# Output of a DFT surrogate (not simulated directly)

SrSnO3/LaScO3 heterojunction, pseudomorphic on SmAlO3(001) by an ML model of a dielectric-dependent hybrid+SOC (remark: this method failed a lab check) → valence band offset (SrSnO3 relative to LaScO3) -0.9 eV
Ba0.5Pb0.5HfO3/LaGa0.5In0.5O3 heterojunction, pseudomorphic on LaInO3(001) by an ML model of a dielectric-dependent hybrid+SOC (remark: this method failed a lab check) → valence band offset (Ba0.5Pb0.5HfO3 relative to LaGa0.5In0.5O3) 0.4 eV
Sr0.5Pb0.5SnO3/BaTiO3 heterojunction, pseudomorphic on Ba0.5Ca0.5Sn0.75Ti0.25O3(001) by an ML model of a dielectric-dependent hybrid+SOC (remark: this method failed a lab check) → valence band offset (Sr0.5Pb0.5SnO3 relative to BaTiO3) 0.2 eV
PbHfO3/SrHf0.5Ge0.5O3 heterojunction, pseudomorphic on Sr0.5Ca0.5HfO3(001) by an ML model of a dielectric-dependent hybrid+SOC (remark: this method failed a lab check) → valence band offset (PbHfO3 relative to SrHf0.5Ge0.5O3) 1.2 eV
La0.5Bi0.5Ga0.5Sc0.5O3/NaSbO3 heterojunction, pseudomorphic on SrTiO3(001) by an ML model of a dielectric-dependent hybrid+SOC (remark: this method failed a lab check) → valence band offset (La0.5Bi0.5Ga0.5Sc0.5O3 relative to NaSbO3) 1.6 eV
KSbO3/LaAl0.5Sc0.5O3 heterojunction, pseudomorphic on NdScO3(001) by an ML model of a dielectric-dependent hybrid+SOC (remark: this method failed a lab check) → valence band offset (KSbO3 relative to LaAl0.5Sc0.5O3) -0.3 eV
BiAl0.75Ga0.25O3/Na0.5Ag0.5SbO3 heterojunction, pseudomorphic on YAl0.5Sc0.5O3(001) by an ML model of a dielectric-dependent hybrid+SOC (remark: this method failed a lab check) → valence band offset (BiAl0.75Ga0.25O3 relative to Na0.5Ag0.5SbO3) 0.1 eV
β-Al1.25In0.5Ga0.25O3/β-Al0.5Ga1.5O3 on β-Al0.25Ga1.75O3(010) by an ML model of a dielectric-dependent hybrid+SOC (remark: this method failed a lab check) → valence band offset (β-Al1.25In0.5Ga0.25O3 relative to β-Al0.5Ga1.5O3) -0.2 eV
NaSbO3/CaHfO3 heterojunction, pseudomorphic on K0.5Ag0.5TaO3(001) by an ML model of a dielectric-dependent hybrid+SOC (remark: this method failed a lab check) → valence band offset (NaSbO3 relative to CaHfO3) -0.4 eV
KNbO3/BiGaO3 heterojunction, pseudomorphic on CaTiO3(001) by an ML model of a dielectric-dependent hybrid+SOC (remark: this method failed a lab check) → valence band offset (KNbO3 relative to BiGaO3) -1.1 eV
LaScO3/CaZr0.75Hf0.25O3 heterojunction, pseudomorphic on KNbO3(001) by an ML model of a dielectric-dependent hybrid+SOC (remark: this method failed a lab check) → valence band offset (LaScO3 relative to CaZr0.75Hf0.25O3) 0.5 eV
β-Al1.5Ga0.5O3/β-Al0.75In0.25GaO3 heterojunction, pseudomorphic on β-Ga2O3(001) by an ML model of a dielectric-dependent hybrid+SOC (remark: this method failed a lab check) → valence band offset (β-Al1.5Ga0.5O3 relative to β-Al0.75In0.25GaO3) -0.2 eV